Estimated by a model fitted to DFT

crystal; theory; remark; interface separation energy [J/m²]
TaRuSb(110) [F-43m] covered by Cu(111) [Fm-3m]; estimated r2SCAN+rVV10; this method failed a lab check: work of separation; 3.1
MoSe₂(0001) [P6₃/mmc] covered by LaRhO₃(110) [Pnma]; estimated r2SCAN+rVV10; -; 0.75
LaBi(100) [Fm-3m] covered by As(0001) [R-3m]; estimated r2SCAN+rVV10; -; 0.61
Fm-3m CaF2(111) on Fm-3m SnTe(100); estimated r2SCAN+rVV10; -; 0.25
P6322 Ni3N(0001) on P-4m2 AlGaAs2(001) [zincblende (100)]; estimated r2SCAN+rVV10; this method failed a lab check: work of separation; 2.37
MgB₂(0001) [P6/mmm] covered by WC(10-11) [P-6m2]; estimated r2SCAN+rVV10; -; 5.23
Pb₂ZrTiO₆(100) [I4mm] [perovskite (110)] covered by InP(110) [F-43m]; estimated r2SCAN+rVV10; -; 0.98
CuBr(100) [F-43m] covered by ZrW₂(110) [Fd-3m]; estimated r2SCAN+rVV10; this method failed a lab check: work of separation; 2.34
Fddd TiSi2(111) on Im-3m W(110); estimated r2SCAN+rVV10; -; 4.1
WTe₂(001) [Pmn2₁] covered by CoGe(110) [C2/m]; estimated r2SCAN+rVV10; -; 1.16
RbSmS₂(10-14) [R-3m] covered by CrO₂(110) [P4₂/mnm]; estimated r2SCAN+rVV10; this method failed a lab check: work of separation; 0.97
PrOCl(001) [P4/nmm] covered by Hf₂Si(001) [I4/mcm]; estimated r2SCAN+rVV10; this method failed a lab check: work of separation; 0.88